Estimates from a network trained on simulations for real and hypothetical materials (not simulated directly).

[ML-r2SCAN+rVV10] KCaBiF6 (Cmcm): rigidity modulus = 26.3 GPa
[ML-r2SCAN+rVV10] monoclinic NbV3As4 (Pm): rigidity modulus = 85 GPa
[ML-r2SCAN] rhombohedral Hf2V2C3 (R-3m): rigidity modulus = 142 GPa
[ML-r2SCAN] trigonal Mn3Fe2CuRh2 (P-3m1): rigidity modulus = 68 GPa